Machine-learning estimates, not calculations

| Formula | Method | Remark | Work of separation [J/m²] |
|---|---|---|---|
| AgMg(110) in contact with C-terminated Ti₃AlC(111) (antiperovskite structure) | ML-r2SCAN+rVV10 | this method has passed no lab check, and failed one on pairs that react | 2.77 |
| LuMg(110)/RaF₂(111) junction | ML-r2SCAN+rVV10 | this method failed a lab check: work of separation | 0.94 |
| Cmcm NbB(010) on Fm-3m Ir(111) | ML-r2SCAN+rVV10 | - | 5.75 |
| Cs₂HgO₂(001)/LuVO₄(110) junction | ML-r2SCAN+rVV10 | - | 0.38 |
| NiB(110)/SrNbO₃(100) junction | ML-r2SCAN+rVV10 | - | 2.99 |
| P42/mnm TaO2(100) on Fm-3m NiSi2(111) | ML-r2SCAN+rVV10 | - | 1.03 |
| ScRh₃(111)/RhSi(111) junction | ML-r2SCAN+rVV10 | - | 3.98 |
| TiSb₂(112)/NbRu(110) junction | ML-r2SCAN+rVV10 | - | 3.03 |